Calculated results with some random noise added

compound  symmetry  case  functional  result
alpha-Al2O3  R-3c  Ga-for-Al substitution next to an O self-interstitial  approximate hybrid DFT (HSE06)  pair binding energy (positive if bound) for Ga_Al^{×} + O_i^{×} ⇌ (Ga_Al-O_i)^{×} 0.21 eV
Si  -  H at an interstitial site next to N at an interstitial site  approximate hybrid DFT (HSE06)  pair binding energy (positive if bound) for H_i^{•} + N_i′ ⇌ (H_i-N_i)^{×} 2.72 eV